These calculated values have been blurred a little, so none is exact.

The value we adopt for the approximate r2SCAN 3D migration energy E<sub>m</sub> (upper bound) of V<sub>La</sub>-mediated Si<sub>La</sub> diffusion in hexagonal lanthanum sesquioxide (charge state -2) (remark: The lowest form's or the saddle's largest moves, in the smaller cell and then in HSE06, add up to over 0.8 Å, so HSE06's value is less sure) is about 2.6 eV.
Within the approximate HSE06 approximation, the binding energy of the complex (isolated defects minus complex) for E<sub>F</sub> at the VBM for the B<sub>Ge</sub>–Si<sub>Ge</sub> complex in diamond-cubic germanium takes the value about 0.15 eV.
The approximate r2SCAN number for the (4+/6+) thermodynamic transition level above the valence band edge of C on O's site next to Si on Zr's site in monoclinic ZrO2 (P21/c) (remark: the host may rearrange around C_O–Si_Zr(+6); C_O–Si_Zr(+6) may not be converged) is 0.81 eV.
The energy of segregation per defect for the Cu Σ9(221) GB with S segregated to the spacious substitutional site, according to approximate r2SCAN (VASP, on a learned potential's structure, cutoff ev: 450, mesh ang: 32), is -0.32 eV.
Density functional theory with approximate r2SCAN puts the 3D migration barrier for V<sub>Si</sub>-mediated Al<sub>Si</sub> diffusion in 3C-carborundum (charge state -2, unpaired electrons: 3) (remark: The lowest form has the vacancy as far from the guest as the definition allows, so they may repel, and be kept together only by the definition; If the spin changes on the way, to 1 unpaired electrons, the barrier in r2SCAN could be as low as 3.68 eV; If the spin changes on the way, to 1 unpaired electrons, the barrier in HSE06 could be as low as 3.61 eV) at about 3.80 eV.
